Machine-learning estimates, not calculations

| Crystal | Case | Theory | Result |
|---|---|---|---|
| wurtzite BeO | Fe interstitial in the +1 charge state | ML-r2SCAN | migration energy 1.11 eV |
| HfZrO4 | Cu(i) in the +2 charge state, ordered ferroelectric | ML-r2SCAN | long-range migration barrier 1.78 eV |
| zinc-blende GaAs | O(i)(-2) | surrogate HSE06 | migration energy 1.78 eV |
| zinc-blende InP | Al on In moving with a neighbouring V_In, q = -3 | estimated r2SCAN | migration barrier 2.3 eV |